Learned estimates of DFT results for possibly hypothetical materials (not calculations).

[ML-r2SCAN meta-GGA] MnRh2Ga3 (space group P321): interband imaginary permittivity ε″ at 5 eV = 9
[ML-r2SCAN meta-GGA] Ta4AgGaC2 (space group P63/mmc): interband imaginary permittivity ε″ at 5 eV = 10
[ML-r2SCAN meta-GGA] NiAgPtAu9 (space group P4/mmm, #123): interband imaginary permittivity ε″ at 5 eV = 5.1
[ML-r2SCAN meta-GGA] Ca2ZnGa2 (space group P4/mbm): interband imaginary permittivity ε″ at 5 eV = 5.3
[ML-r2SCAN meta-GGA] Fe3Pt4 (space group Imm2, #44): interband imaginary permittivity ε″ at 5 eV = 6.8
[ML-r2SCAN meta-GGA] FeAg2Pd2Au3 (space group P2, #3): interband imaginary permittivity ε″ at 5 eV = 5.0
[ML-r2SCAN meta-GGA] Ti6Sn2Sb (space group P-62m, #189): interband imaginary permittivity ε″ at 5 eV = 8.2
[ML-r2SCAN meta-GGA] Sc2Ni2Cu (space group P2_1/c, #14): interband imaginary permittivity ε″ at 5 eV = 6.9